Surrogate-model predictions

surrogate DFT-HSE06 run on CuAu-I ordered InGaAs2 (P-4m2), Al on Ga's site next to Nb on In's site, an ordered alloy finished: E_bind for Al_Ga⁰ + Nb_In⁰ → (Al_Ga-Nb_In)⁰ (energy cost of separating the pair) = 0.01 eV
ML-predicted DFT-HSE06 run on wurtzite aluminum nitride (#186), Y_Al-Liᵢ pair finished: E_bind for Y_Al⁰ + Liᵢ⁻ → (Y_Al-Liᵢ)⁻ (energy cost of separating the pair) = 0.78 eV
ML-estimated DFT-HSE06 run on 4H-silicon carbide, Sc_Si-Hᵢ pair finished: E_bind for Fermi energy at the valence band edge (energy cost of separating the pair) = 1.22 eV
ML-DFT-HSE06 run on α-quartz SiO2 (P3221), P on O's site next to interstitial Li finished: E_bind for P_O⁻ + Liᵢ⁻ → (P_O-Liᵢ)²⁻ (energy cost of separating the pair) = 0.23 eV
ML-DFT-HSE06 run on diamond cubic silicon (#227), Ge_Si-Clᵢ pair finished: E_bind for neutral pair from neutral constituents (energy cost of separating the pair) = -0.05 eV
ML-predicted DFT-HSE06 run on α-gallium nitride, Ta_Ga-Fᵢ pair finished: E_bind for Ta_Ga⁺ + Fᵢ⁻ → (Ta_Ga-Fᵢ)⁰ (energy cost of separating the pair) = 0.99 eV
ML-DFT-HSE06 run on β-gallium oxide, Cu_Ga-Kᵢ pair finished: E_bind for neutral pair from neutral constituents (energy cost of separating the pair) = 3.31 eV
ML-estimated DFT-HSE06 run on hafnium oxide (#29), Hf_O-Si_Hf pair finished: E_bind for Hf_O⁴⁺ + Si_Hf⁰ → (Hf_O-Si_Hf)⁴⁺ (energy cost of separating the pair) = 2.89 eV
ML-estimated DFT-HSE06 run on α-alumina (#167), Si_Al-Si_Al pair finished: E_bind for neutral pair from neutral constituents (energy cost of separating the pair) = 2.34 eV
ML-DFT-HSE06 run on zinc-blende gallium arsenide (#216), La_Ga-V_As pair finished: E_bind for La_Ga⁰ + V_As⁻ → (La_Ga-V_As)⁻ (energy cost of separating the pair) = 1.09 eV
ML-estimated DFT-HSE06 run on h-boron nitride, Nb_B-Feᵢ pair finished: E_bind for Fermi energy at mid-gap (energy cost of separating the pair) = 1.22 eV
surrogate DFT-HSE06 run on carbon (#227), B_C-Clᵢ pair finished: E_bind for B_C⁻ + Clᵢ⁺ → (B_C-Clᵢ)⁰ (energy cost of separating the pair) = 2.01 eV
surrogate DFT-HSE06 run on rutile titanium dioxide, Cl_O-Ga_Ti pair finished: E_bind for Cl_O⁺ + Ga_Ti⁻ → (Cl_O-Ga_Ti)⁰ (energy cost of separating the pair) = 0.39 eV
ML-DFT-HSE06 run on monoclinic zirconia, V_O-V_Zr pair finished: E_bind for Fermi level at the host's own trapped hole's level (energy cost of separating the pair) = 1.03 eV
ML-estimated DFT-HSE06 run on hafnon (hafnium silicate), P_Hf-Zn_Hf pair finished: E_bind for Fermi energy at the conduction band edge (energy cost of separating the pair) = -1.36 eV